Estimates, from a fitted model

# ML-estimated thermal conductivity [W/mK]; ML-estimated shear modulus [gigapascals]
Cr2MgNd2O11Ti2: 2.32 90
Ti₆Bi₂Pt: 6.0 55
Zn₃SnTe: 11.3 18
As₃Si₂Ru: 7.9 78
HgGa₂GeSe₆: 0.79 20
La₀.₀₀₅Ba₁.₉₉₅Nb₂O₇: 1.23 53
KAg₉Te₅: 0.211 12
Ag₈Si₀.₅Ge₀.₅S₆: 0.264 12
V₂CoTe₄: 1.98 28
HoNb0.3Mo5.7S8: 2.15 51
Ba3Ge2P4: 1.63 26
Sc₀.₂₉Al₀.₇₁N: 10.8 90
HfBr4: 0.90 6.7
Ta₂Pd₀.₈Te₀.₂S₆: 9.6 26
NaCaInBr6: 0.82 7.4
BaAl₂SnSe₆: 0.58 17
Mn₅SbB₂: 9.4 90
KY(MoO₄)₂: 3.06 26
Y₂GeS: 10.7 51
KY(TeO₄)₂: 2.89 39
C2/m Er2Yb2Y2Si6O21: 4.23 67
HDyO2: 3.39 52
Cu₀.₆₈Ag₀.₃In₀.₇Al₀.₃Te₂: 1.23 19
LuCl: 3.86 20
Fm-3m GdO2: 6.6 68
Sc₀.₀₈Al₀.₉₂N: 13.7 110
LiMg₆CdSbP₄: 2.33 33
AgSbSO: 0.60 19
MgH2I2O7: 1.02 20
Ga₃Te₂.₄₉Se₀.₅₁: 4.33 17
SnCuMo: 13.8 64
BaMg₃F₈: 2.91 38